Estimates, from a fitted model

# ML-estimated fundamental gap [electron volts]; ML-estimated shear modulus [GPa]; ML-estimated θ_D [kelvins]; ML-estimated electronic dielectric constant
KMn2Cl2.98H0.02 = 2.7, 9, 203, 3.2
KV2F7 = 3.8, 29, 381, 2.2
VGaO4 = 3.0, 54, 514, 4.1
B12H10MgO24 = 6.2, 27, 513, 2.4
GaP0.93Sb0.07 = 2.0, 53, 423, 9
FeSn0.15As1.85 = 0.15, 90, 431, 21
Na2Ti2.4Ru3.6O13 = 0.60, 62, 493, 7.8
KEr1.5Y0.5CuSe4 = 1.7, 26, 227, 6.1